Estimated by a model fitted to DFT

Compound & Space group & Case & Method & Association energy ((Ti_Hf–Feᵢ) (q = +1) formed from Ti_Hf (q = 0) + Feᵢ (q = +1), positive means attraction) [eV] \\
\hline
monoclinic HfO2 & P21/c & Ti on Hf's site next to interstitial Fe & ML-HSE06 & 0.34 \\